Estimates from a network trained on simulations for materials that may not exist (not simulated directly)

Calculations on La2MgPd3Sb4 in P-4m2, #115 with ML-DFT (r2SCAN) yield a reflectance at a wavelength of 650 nm of 47.0 %.
Calculations on CsMg2Al2 in I4/mmm, #139 with ML-DFT (r2SCAN) yield a free-carrier plasma energy without interband screening of 3.98 eV.